# A fitted model's guesses for materials that may not exist (not first-principles results)

Y₃Pt₂Sn₃ (Cmcm) by ML-DFT (r2SCAN) -> room-temperature resistivity 41.5 micro-ohm cm
LaAgGa₂ (P4/nmm) by ML-DFT (r2SCAN) -> room-temperature resistivity 56 micro-ohm cm
Al₄Sb₃Se (I-42m) by ML-DFT (r2SCAN) -> room-temperature resistivity 41.1 micro-ohm cm
Mn₃CrSiAs₃ (R-3m) by ML-DFT-PBEsol -> room-temperature resistivity 59 micro-ohm cm
SrY7Ti5MoRu4 (P-3m1) by ML-DFT (r2SCAN) -> room-temperature resistivity 88 micro-ohm cm
La₇Pt₁₆ (I4/mmm) by ML-DFT (r2SCAN) -> room-temperature resistivity 44.5 micro-ohm cm
AgScBi₂ (Pm) by ML-DFT (r2SCAN) -> room-temperature resistivity 36.4 micro-ohm cm
Cu₃Ag₂ (P4/m) by ML-DFT (r2SCAN) -> room-temperature resistivity 2.42 micro-ohm cm
LaCr₂B₆ (Immm) by ML-DFT (r2SCAN) -> room-temperature resistivity 27.3 micro-ohm cm
Zr3Ga3N (Fd-3m) by ML-DFT-PBEsol -> room-temperature resistivity 127 micro-ohm cm
La₂ReIr₃ (P6₃/mmc) by ML-DFT (r2SCAN) -> room-temperature resistivity 53 micro-ohm cm
Hf₄PtC₂ (Cmcm) by ML-DFT (r2SCAN) -> room-temperature resistivity 37.2 micro-ohm cm